Estimates, from a fitted model

compound | ML-estimated refractive index
LiInH8N4: 1.7
Cs6Ti3TlF21: 1.5
Na2BH4BrO4: 1.5
O0.04N1.96H8TeCl6: 1.8
Rb2P2H2O7: 1.5
Rb2SiCu3F12: 1.4
CsClCu5V2Se10 (space group P-3, trigonal): 3.0
S4Cl2O15: 1.6